Machine-learning estimates, not calculations

Formula	Functional	Remark	Work of separation [J/m²]
Mo3Ge(111)/KErS2(0001) junction	estimated r2SCAN+rVV10	this method failed a lab check: work of separation	0.46
TmAu(100)/Zr3Al3C5(0001) junction	estimated r2SCAN+rVV10	-	2.95
lanthanum lutetium oxide (001)/cubic cadmium sulfide (110) junction	estimated r2SCAN+rVV10	-	1.27
P42/mnm MgH2(100) on Fm-3m AgBr(100)	estimated r2SCAN+rVV10	-	0.43
niobium(110)/pentamolybdenum trisilicide (101) junction	estimated r2SCAN+rVV10	-	4.49
zinc fluoride (100)/Ag2SiS3(001) junction	estimated r2SCAN+rVV10	-	0.42
platinum(111)/strontium nitride iodide (10-14) junction	estimated r2SCAN+rVV10	this method failed a lab check: work of separation	1.55
tantalum dioxide (110)/BaAl2Te4(100) junction	estimated r2SCAN+rVV10	this method failed a lab check: work of separation	0.85
PtGeSe(100)/zinc diselenide (100) junction	estimated r2SCAN+rVV10	-	0.94
Zr5Te4(100)/barium fluoride (110) junction	estimated r2SCAN+rVV10	this method failed a lab check: work of separation	0.52
tantalum diantimonide (001)/pentatantalum trisilicide (211) junction	estimated r2SCAN+rVV10	-	3.59
Fm-3m LaSb(100) on P63mc CdS(10-10)	estimated r2SCAN+rVV10	this method failed a lab check: work of separation	0.76
P63/mmc Mo2GaC(0001) on Pa-3 RuTe2(100)	estimated r2SCAN+rVV10	this method failed a lab check: work of separation	2.76
Ru5Si3(010)/vanadium dihydride (111) junction	estimated r2SCAN+rVV10	-	2.91
P4/nmm Ta2Se(001) on Fm-3m PrN(100)	estimated r2SCAN+rVV10	this method failed a lab check: work of separation	0.57
potassium aurate (001)/strontium nitride iodide (0001) junction	estimated r2SCAN+rVV10	-	0.22
P4/mbm V3B2(201) on Pnma SrSnO3(001)	estimated r2SCAN+rVV10	this method failed a lab check: work of separation	3.56
Fm-3m SrS(100) on I-42d CuInTe2(001)	estimated r2SCAN+rVV10	-	0.38
osmium(0001)/pentamolybdenum trisilicide (101) junction	estimated r2SCAN+rVV10	-	5.44
vanadium(110) on top of Mg-terminated magnesium diboride (0001)	estimated r2SCAN+rVV10	this method has passed no lab check, and failed one on pairs that react	2.85
platinum digermanide (110)/SrHg(100) junction	estimated r2SCAN+rVV10	-	2.13
AgMg(110) on top of Sn-terminated zirconium tin carbide (0001)	estimated r2SCAN+rVV10	this method has passed no lab check, and failed one on pairs that react	1.96
FeAl3Si2(001)/lithium bromide (100) junction	estimated r2SCAN+rVV10	this method failed a lab check: work of separation	0.37
cubic strontium zirconate (110)/calcium zirconate (010) junction	estimated r2SCAN+rVV10	-	1.67